Estimated by a model fitted to DFT

With ML-predicted DFT-HSE06, we obtain for Cu on Ga's site next to Mg on Ga's site in zinc-blende GaAs (F-43m) an E_b for Cu_Ga′′ + Mg_Ga′ → (Cu_Ga-Mg_Ga)′′′ (energy released on pairing) of -0.55 eV. With ML-predicted DFT-HSE06, we obtain for a Mn interstitial next to a H interstitial in wurtzite zinc oxide (remark: shallow levels aren't counted) a triple donor level (3+/2+) below E_c of 1.54 eV.